Values estimated by a neural network for known or invented materials (not calculations).

CaFe2AsP (space group I4mm), (112) surface / ML-DFT (r2SCAN) / specific surface energy 0.88 J/m²